Estimated by a model fitted to DFT

Compound  Method  Remark  Work of separation [J/m²]
orthorhombic NiSi (001) on a fcc Th (100) substrate  estimated r2SCAN+rVV10  -  3.22
Cmcm TaB(001) on P4/mmm TaRu(101)  estimated r2SCAN+rVV10  -  4.84
L10 MnPt (110) on a cubic InP (111)B substrate  estimated r2SCAN+rVV10  this method failed a lab check: work of separation  2.27
orthorhombic Y₃Ge₄ (001) on a SiO₂ (100) [P4₃2₁2] substrate  estimated r2SCAN+rVV10  this method failed a lab check: work of separation  2.71
P4/nmm BiOF(001) on P63/mmc SrCuAs(10-10)  estimated r2SCAN+rVV10  -  0.58
tetragonal V₃B₂ (201) on a cubic HoTl (100) substrate  estimated r2SCAN+rVV10  -  3.37
rhombohedral Bi₄Se₃ (0001) on a cubic ZrIr₃ (111) substrate  estimated r2SCAN+rVV10  -  2.18
cubic LaMg₂ (111) on a rhombohedral CsICl₂ (01-12) substrate  estimated r2SCAN+rVV10  this method failed a lab check: work of separation  2.21
P213 PtAl(110) on F-43m InP(110)  estimated r2SCAN+rVV10  this method failed a lab check: work of separation  1.81
trigonal SnS₂ (0001) on a TiO₂ (100) [P4₂/mnm] substrate  estimated r2SCAN+rVV10  -  0.18
bcc Cs (100) on a CsCl-type TmTl (111) substrate  estimated r2SCAN+rVV10  -  0.83
Pm-3m LuPd(100) on I4/mmm TiGa3(001)  estimated r2SCAN+rVV10  -  2.95
cubic V₃Sn (111) on a rhombohedral Sb₂TeSe₂ (0001) substrate  estimated r2SCAN+rVV10  this method failed a lab check: work of separation  2.39
Pb (001)/fluorite-type NiSi₂ (111)  estimated r2SCAN+rVV10  this method has passed no lab check, and failed one on pairs that react  1.27
P4/mmm TiAl(101) on R3c BiAlO3(11-20)  estimated r2SCAN+rVV10  this method failed a lab check: work of separation  3.15
R-3m RbLuSe2(11-20) on R-3m RbHoS2(11-20)  estimated r2SCAN+rVV10  -  0.54
cubic SrF₂ (111) on a rhombohedral KSmS₂ (0001) substrate  estimated r2SCAN+rVV10  -  0.22
Fm-3m Th(100) on R-3m KSmS2(0001)  estimated r2SCAN+rVV10  this method failed a lab check: work of separation  0.57
orthorhombic NbB (010) on a rhombohedral LaCuO₃ (11-20) substrate  estimated r2SCAN+rVV10  -  5.36
Pnnm CuSe2(010) on Pnnm FeP2(010)  estimated r2SCAN+rVV10  this method failed a lab check: work of separation  1.44
Pt(001) on TaSi2(11−21) (C40 structure)  estimated r2SCAN+rVV10  this method has passed no lab check, and failed one on pairs that react  4.85
CoAl (110)/CrB-type NbB (111)  estimated r2SCAN+rVV10  this method has passed no lab check, and failed one on pairs that react  4.09
bcc Nb (110) on a hexagonal MnTe (0001) substrate  estimated r2SCAN+rVV10  this method failed a lab check: work of separation  1.87
rhombohedral InF₃ (01-12) on a trigonal BaZnO₂ (0001) substrate  estimated r2SCAN+rVV10  -  1.63